Estimated by a model fitted to DFT

Calculations on the RuO2(110) (P4_2/mnm)/Co2MnAl(100) (Fm-3m) interface with ML-estimated r2SCAN+rVV10 yield a work of separation of 3.9 J/m².
Calculations on the Ti3InN(100) (Pm-3m)/NiAl(111) (Pm-3m) interface with ML-estimated r2SCAN+rVV10 yield a work of separation of 3.4 J/m².
Calculations on the PdSi(011) (Pnma)/Ti2GaN(0001) (P6_3/mmc) interface with ML-estimated r2SCAN+rVV10 yield a work of separation of 4 J/m².
With ML-estimated r2SCAN+rVV10, we obtain for the HfH2(101) (I4/mmm)/YGe(111) (Cmcm) interface a work of separation of 1.8 J/m².